Machine-learning estimates, not calculations

Task: estimate the surrogate r2SCAN+rVV10 result for rhombohedral NaNO3 (0001) on cubic Si (111).
Answer: work of separation 1.6 J/m²